Approximate values from a learned model for possibly hypothetical materials (not calculations)

ML-r2SCAN run on AuAlWO6 (space group P1), (10-1) surface, from the bulk band edges finished: E_vac − E_VBM = 7.92 eV
ML-r2SCAN run on RbZnBP2O8 (space group P-1), (120) surface, from the bulk band edges finished: E_vac − E_VBM = 7.72 eV
ML-HSE06 run on SrCaTe2 (space group R-3m), (10-11) surface, from the bulk band edges finished: E_vac − E_VBM = 4.69 eV
ML-HSE06 run on KHO (space group P4/nmm, no. 129), (100) surface plane, from the bulk band edges finished: E_vac − E_VBM = 4.87 eV
ML-HSE06 run on SbB2O3F3 (space group Cm, no. 8), (010) surface plane, from the bulk band edges finished: E_vac − E_VBM = 8.83 eV
ML-HSE06 run on Sr4MgTe5 (space group R-3m), (0001) surface, from the bulk band edges finished: E_vac − E_VBM = 5.24 eV
ML-r²SCAN+rVV10 run on Hg2SiTe2S2 (space group P2_1/m, no. 11), (011) surface plane, from the bulk band edges finished: E_vac − E_VBM = 5.41 eV
ML-HSE06 run on Ac4Sr2O5S3 (space group R-3m, no. 166), (01-18) surface plane, from the bulk band edges finished: E_vac − E_VBM = 4.98 eV
ML-HSE06 run on ThBaTe3 (space group Pnma, no. 62), (100) surface plane, from the bulk band edges finished: E_vac − E_VBM = 5.60 eV
ML-r²SCAN+rVV10 run on CuRbSe4 (space group P2_12_12_1, no. 19), (100) surface plane, from the bulk band edges finished: E_vac − E_VBM = 4.72 eV
ML-HSE06 run on ZrSrN2 (space group I4_1/amd, no. 141), (100) surface plane, from the bulk band edges finished: E_vac − E_VBM = 3.22 eV
ML-HSE06 run on Zn3BeS4 (space group I-42m), (001) surface, from the bulk band edges finished: E_vac − E_VBM = 6.29 eV
ML-r2SCAN run on SnBa2O3 (space group Pnma, no. 62), (210) surface plane, from the bulk band edges finished: E_vac − E_VBM = 3.53 eV
ML-r2SCAN run on TaAlPbCaO6 (space group R3, no. 146), (11-20) surface plane, from the bulk band edges finished: E_vac − E_VBM = 6.56 eV
ML-HSE06 run on TiBaOCl4 (space group Pbcm, no. 57), (010) surface plane, from the bulk band edges finished: E_vac − E_VBM = 8.08 eV
ML-HSE06 run on Y4Ge5Te5Se3 (space group C2/m, no. 12), (31-1) surface plane, from the bulk band edges finished: E_vac − E_VBM = 4.57 eV